Throughout this document, values are a machine-learned model's estimates of what the named functional would produce, not calculations or measurements. Some random noise has been added.

Result for a complex of a Pd interstitial and Ta incorporated on the Ti sublattice in anatase (TiO₂), ML-estimated HSE06 level, binding energy of the complex (energy released on pairing) for neutral defects: 0.7 eV.
The table lists the ML-estimated HSE06 binding energy of the complex for neutral defects (> 0 is attractive) for the Pd-P pair (Pd_{i}–P_{O}) in alpha-quartz silica (P3_221) as 5.2 eV.
The table lists the ML-estimated HSE06 E<sub>b</sub> (neutral defects, energy released on pairing) for the Ti<sub>Hf</sub>-Fe<sub>i</sub> associate in m-HfO<sub>2</sub> as 1.66 eV.
For reference, the ML-estimated HSE06 complex binding energy (sum of the two neutral formation energies minus that of the neutral pair) for one N atom in place of a host Mo atom as a nearest neighbour of the Si_Mo substitutional defect in ML MoTe2 is 0.7 eV.
Modelling B on Sn's site next to P on O's site in rutile SnO2 (P42/mnm) with ML-estimated HSE06, one finds that the binding energy (positive if they attract) (between neutral defects) is 5.01 eV.
Here the pair binding strength (energy by which the neutral pair lies below its separate neutral constituents) for ML WSe2 with the As_Se substitutional defect sitting right next to a single Co atom replacing W is given by ML-estimated HSE06 as about 1.51 eV.
